Machine-learning estimates, not calculations

orthorhombic Ag3PSe4 (010)/tetragonal BaS3 (100) interface
functional: estimated r2SCAN+rVV10
separation work: 0.6 J/m2

tetragonal CrO2 (100)/tetragonal Ta3B2 (110) interface
functional: estimated r2SCAN+rVV10
separation work: 3.8 J/m2

orthorhombic ScSi (001)/SiO2 (001) (P41212) interface
functional: estimated r2SCAN+rVV10
remark: this method failed a lab check: work of separation
separation work: 1.9 J/m2

tetragonal RuO2 (101)/monoclinic SrAl4O7 (100) interface
functional: estimated r2SCAN+rVV10
remark: this method failed a lab check: work of separation
separation work: 0.9 J/m2

hexagonal WC (10-10)/rhombohedral CaSnF6 (11-20) interface
functional: estimated r2SCAN+rVV10
remark: this method failed a lab check: work of separation
separation work: 0.6 J/m2

Pt3Sn (111) on a ScB2 (10−11) (aluminium diboride type) substrate
functional: estimated r2SCAN+rVV10
remark: this method has passed no lab check, and failed one on pairs that react
ideal work of separation (W_sep): 3.2 J/m2

orthorhombic BaPdS2 (110)/tetragonal SrMoO4 (101) interface
functional: estimated r2SCAN+rVV10
separation work: 0.9 J/m2

I4/m Ba2CaWO6(110) on P63mc InN(11-20)
functional: estimated r2SCAN+rVV10
separation work: 1.9 J/m2